These calculated values have been blurred a little, so none is exact

According to approximate HSE06, substitutional nitrogen on the oxygen sublattice next to tantalum on the hafnium site in monoclinic HfO2 has a binding energy associated with N_O(+2) + Ta_Hf(+1) → N_O–Ta_Hf(+3) of 0.17 eV. According to approximate HSE06, Sc substituting for Si beside substitutional Cl on the C sublattice in 4H-SiC in P63mc has a complex binding energy for total charge +1 of 1.78 eV. At the approximate r2SCAN level, Sc_Al–V_Al pair [-3] in Al2O3 in R-3c (corundum) shows an energy barrier for diffusion (excluding formation) (in all three dimensions) of 2.77 eV. According to approximate HSE06, Cd on Ga's site next to Sc on Ga's site in wurtzite GaN in P63mc has a complex binding energy for total charge 0 of 0.28 eV. According to approximate HSE06, molybdenum in place of one indium atom paired with zirconium on the indium site in cubic In2O3 has a binding energy (positive if they attract) (Mo_In(+1) + Zr_In(+1) → Mo_In–Zr_In(+2)) of -0.21 eV. According to approximate r2SCAN, the interstitial Au atom with charge -1 in monoclinic ZrO2 (remark: The r2SCAN search in 96 sites also met a path whose top is at only about 1.3 eV) has a migration energy (within the (1 0 0) plane) of 1.73 eV.